Estimates, from a fitted model

Columns: ML-estimated thermal conductivity [W/(m K)]; ML-estimated polycrystalline bulk modulus [GPa]; ML-estimated average atomic volume [Å³]
SnTi2Ba4O9: 1.2 83 16.30
Mo0.95Co0.05S2: 54 55 17.57
Na2CsI3: 0.67 13.2 40.6
Ga4Ge3O12: 7.2 107 12.20
Fe3Ag9P8O29: 1.4 86 12.28
Sb1.88Bi0.12Se3 [Pnma, orthorhombic]: 0.77 31.5 27.2
RuPd2: 74 227 14.29
Ag13As3Se14: 0.24 33.0 23.4